Predictions of a model fitted to DFT for known or invented materials:

KNa4Li3Ge2O8 in P-1 by ML-DFT (r2SCAN) -> C$_{44}$ 33.4 GPa
Ag$_2$Pd$_8$Rh in C2/m by ML-DFT (r2SCAN) -> C$_{44}$ 71.2 GPa
Zn$_2$Rh$_3$Er in P-3m1 by ML-DFT (r2SCAN) -> C$_{44}$ 56.8 GPa
Pt$_4$IrNi$_3$Ga$_3$Mg$_{12}$ in R3m by ML-DFT (r2SCAN) -> C$_{44}$ 37.9 GPa
Ag2LiSbTe4 in I-42m by ML-r2SCAN+rVV10 -> C$_{44}$ 12.3 GPa
Al$_4$CuPd$_2$Y in R-3m by ML-DFT (r2SCAN) -> C$_{44}$ 49.4 GPa
ZrTi5Au4 in P4/mmm by ML-DFT (r2SCAN) -> C$_{44}$ 79.2 GPa
Au$_2$Ca$_2$S$_5$ in Pbca by ML-DFT (r2SCAN) -> C$_{44}$ 19.7 GPa
RhNiHf$_5$La$_6$ in C2 by ML-DFT (r2SCAN) -> C$_{44}$ 24.2 GPa
MnGaBr5 in C2/c by ML-r2SCAN+U -> C$_{44}$ 6.8 GPa
AuCaSrAg$_2$ in P4/mmm by ML-DFT (r2SCAN) -> C$_{44}$ 16.1 GPa
AuPtCu$_4$Y$_4$ in P4/nbm by ML-DFT (r2SCAN) -> C$_{44}$ 29.1 GPa
TiGd$_3$O in Pm-3m by ML-DFT (r2SCAN) -> C$_{44}$ 49.2 GPa
Sc$_5$ZrC$_5$ in C2/m by ML-DFT (r2SCAN) -> C$_{44}$ 92.5 GPa
Pt$_2$RuZr in P4/mmm by ML-DFT (r2SCAN) -> C$_{44}$ 167.0 GPa
In$_4$FeTi$_5$ in Pm by ML-DFT (r2SCAN) -> C$_{44}$ 60.4 GPa
CuTc$_{12}$Si$_3$ in P4/mmm by ML-DFT (r2SCAN) -> C$_{44}$ 133.3 GPa
Pt$_4$PdCa in P-6m2 by ML-DFT (r2SCAN) -> C$_{44}$ 68.1 GPa
BiLa$_4$Te$_2$S in P2/m by ML-r2SCAN+rVV10 -> C$_{44}$ 56.1 GPa
Nb$_4$C$_2$SbSe in P-6m2 by ML-DFT (r2SCAN) -> C$_{44}$ 117.5 GPa
C$_8$H$_{12}$Br$_2$CuN$_6$ in P2$_1$/c by ML-r2SCAN+rVV10 -> C$_{44}$ 8.4 GPa
Ra5Sn2Mo3N4 in C2/m by ML-r2SCAN+rVV10 -> C$_{44}$ 20.1 GPa
SnSr$_2$Se$_2$S$_2$ in Ama2 by ML-r2SCAN+rVV10 and r2SCAN -> C$_{44}$ 20.2 GPa
Sc$_6$Si$_2$TeS$_3$ in C2/m by ML-DFT (r2SCAN) -> C$_{44}$ 68.6 GPa